Estimated by a model fitted to DFT

3C-silicon carbide in F-43m, diffusion of the Ti_Si-Vac_Si complex, net charge +4; estimated r2SCAN; migration barrier 5.02 eV